Neural-network predictions for possibly hypothetical materials:

Crystal & Symmetry & Case & Method & Remark & Result \\
\hline
amorphous silicon aluminum yttrium oxynitride (Al/(Si+Al+Y) = 0.39, Y/(Si+Al+Y) = 0.18, N/(N+O) = 0.2) & - & - & ML-r2SCAN & a learned potential made the glass & estimated band gap (tail states included) 3.66 eV \\
AgYO2 & R-3m & - & ML-r2SCAN+rVV10 & - & estimated electronic band gap 2.88 eV \\
Ti2HfB2 (titanium hafnium boride) & No. 127 & (110) surface plane & ML-r2SCAN & - & surface energy γ 2.74 J/m² \\
MgV3Si3As5(100) surface & No. 12 & - & ML-r2SCAN & - & surface energy γ 0.96 J/m² \\
KPaV2O8 (potassium protactinium vanadium oxide) & No. 164 & - & ML-PBEsol+U & without LO-TO splitting & ω_max(Γ) 1006 cm^-1 \\
LaS(100) [Fm-3m]/BaH2(100) [Pnma] & - & - & ML-r2SCAN+rVV10 & this method failed a lab check & interfacial work of separation 0.76 J/m² \\
HfSb (hafnium antimonide) & No. 194 & - & ML-r2SCAN & - & ħω_p 3.19 eV \\
interface between TiN(001) and corundum-type In2O3(01−12) & - & - & ML-r2SCAN+rVV10 with HSE06 band edges & - & electron barrier height -0.65 eV \\
I4/mmm Sr2ZnN2(001) on F-43m BP(110) & - & - & ML-r2SCAN+rVV10 with HSE06 band edges & - & valence-band edge of the film above that of the substrate 0.85 eV \\
BaMoO4 & I41/a & La on Ba's site, in the growth that favours it most & ML-r2SCAN with HSE06 band edges & further charges may be stable & midgap formation energy -1.29 eV \\
intermetallic Mg2IrIn & No. 123 & Mg_Ir + Ir_Mg antisite pair, charge: 0 & ML-r2SCAN & - & antisite pair formation energy (nearby sites) 1.57 eV \\
Pm-3m NiAl(110) on P21/c Bi2O3(010) & - & - & ML-r2SCAN+rVV10 with HSE06 band edges & this method failed a lab check & electron barrier height 0.97 eV \\
largely disordered Hf3Sb on amorphous Al2O3 & - & - & ML-r2SCAN & a learned potential made the glass; this method failed a lab check & effective gate work function φm,eff 3.63 eV \\
interface between Cu(111) and Zr-terminated SrZrO3(010) & - & - & ML-r2SCAN+rVV10 with HSE06 band edges & - & electron barrier height 2.06 eV \\
TlTbS2 (thallium terbium sulfide) & No. 166 & (10-14) surface plane & ML-r2SCAN+rVV10 & - & surface energy γ 0.54 J/m² \\
Zr0.49Ta0.12B0.39 metallic glass & - & - & ML-r2SCAN & a learned potential made the glass; the modulus is about 15% above a fully relaxed glass's & Young's modulus E 149 GPa \\
Fe3InO6 & Cmc21 & O vacancy, in the growth that favours it most & ML-r2SCAN with HSE06 band edges & further charges may be stable & midgap formation energy 0.16 eV \\
Ra2PtTiO6 (radium platinum titanium oxide) & No. 225 & (211) surface plane & ML-r2SCAN+U & - & valence band maximum below the vacuum level 4.90 eV \\
interface between Ba(110) and CaF2(110) & - & - & ML-r2SCAN+rVV10 & this method failed a lab check & interfacial work of separation 0.56 J/m² \\
intermetallic Mg14BeGa & No. 123 & - & ML-r2SCAN & - & modulus of rigidity (G) 20.6 GPa \\
intermetallic Ti5Ru & No. 65 & - & ML-r2SCAN & - & ħω_p 2.93 eV \\
Mg2ZnS3 & Cc & Zn on S's site & ML-r2SCAN with HSE06 band edges & further charges may be stable & (0/−) CTL above the VBM 3.59 eV \\
Si0.53125Ge0.40625Sn0.0625/SiGe (21.875% Ge) interface on Ge(110) & - & - & ML-HSE06 + SOC & this method failed a lab check & valence-band edge of the first layer above that of the second layer 0.16 eV \\
Na2Se(110) [Fm-3m] grown on BiAsO4(10-10) [P3_121] & - & - & ML-r2SCAN+rVV10 with HSE06 band edges & - & valence-band edge of the film above that of the substrate 1.99 eV \\